Estimated by a model fitted to DFT

m-HfO2, substitutional W on the Hf sublattice next to a Mn_i interstitial | ML-estimated HSE06 (remark: shallow levels aren't counted) | transition level for -1/-2 relative to the VBM: 5.01 eV
4H-SiC (space group P63mc), P_C-Sb_C pair | ML-HSE06 (remark: shallow levels aren't counted) | thermodynamic charge transition level (+2/0) from the valence band: 3.01 eV